Rough figures, taken from calculations and perturbed at random

approximate r2SCAN run on Ga2O3, Fe(i) with charge +3, β-phase, unpaired electrons: 5 finished: migration energy (along [0 1 0]) = 0.5 eV
approximate HSE06 run on GeO2 (space group P3121), Br(i) with charge +1, α-quartz finished: hopping barrier for long-range diffusion (along [0 0 1]) = 0.74 eV
approximate r2SCAN run on rock-salt ZrN, Ru substituting Zr and migrating via a Zr vacancy (remark: The lowest form has the vacancy as far from the guest as the definition allows, so they may repel, and be kept together only by the definition) finished: migration barrier (in all three dimensions) = 2.55 eV
approximate HSE06 run on HfO2 (space group P21/c), migration of interstitial Au, monoclinic, charge -1 (remark: The r2SCAN search in 96 sites also met a path whose top is at only about 1.6 eV) finished: migration energy (within the (1 0 0) plane) = 2.21 eV
approximate r2SCAN run on ZrO2 (space group P21/c), diffusing Li interstitials in charge state +1, monoclinic finished: diffusion barrier (within the (1 0 0) plane) = 1.5 eV
approximate HSE06 run on diamond, +1 state of Cl_i finished: migration barrier (in all three dimensions) = 1.16 eV
approximate HSE06 run on YOF, In(Y) diffusing via V(Y) carrying total charge -3, rhombohedral finished: hopping barrier for long-range diffusion (within the (0 0 1) plane) = 3.08 eV
approximate r2SCAN run on 4H-SiC, +1 state of Bi_Si with a neighbouring V_Si, unpaired electrons: 2 finished: migration barrier (within the (0 0 1) plane) = 6.32 eV
approximate r2SCAN run on ZnSe (space group F-43m), Mg on interstitial sites in charge state +2, zinc-blende finished: energy barrier for diffusion (excluding formation) (in all three dimensions) = 0.86 eV
approximate r2SCAN run on BeO (space group P63mc), migration of interstitial Co, wurtzite, charge 0, unpaired electrons: 1 finished: kinetic barrier to long-range diffusion (within the (0 0 1) plane) = 0.41 eV
approximate r2SCAN run on zinc-blende CdTe, +1 state of the Li interstitial finished: migration enthalpy (in all three dimensions) = 0.8 eV
approximate r2SCAN run on α-Al2O3, diffusing He interstitials [0] finished: activation energy for migration (in all three dimensions) = 2.57 eV
approximate r2SCAN run on YF3 (space group Pnma), Fe migration by the interstitial mechanism, orthorhombic, charge +3, unpaired electrons: 5 finished: migration barrier (along [0 1 0]) = 1.98 eV
approximate HSE06 run on elemental silicon, interstitial vanadium diffusion, 2+ charge state, unpaired electrons: 3 finished: migration barrier (in all three dimensions) = 1.46 eV
approximate r2SCAN run on La2O3 (space group P-3m1), interstitial Ta diffusion, hexagonal, charge +5 finished: migration barrier (within the (0 0 1) plane) = 1.81 eV
approximate r2SCAN run on BN (space group P63/mmc), interstitial hafnium diffusion, hexagonal, charge +2, unpaired electrons: 2 finished: migration barrier (within the (0 0 1) plane) = 1.05 eV